1. amorphous C64Si36 oxynitride with 91% N: ML-r2SCAN+rVV10 (remark: a learned potential made the glass) average bond distance 1.667 Å
2. glassy Cu27Fe12Zr61: ML-r²SCAN (remark: a learned potential made the glass) average bond distance 2.985 Å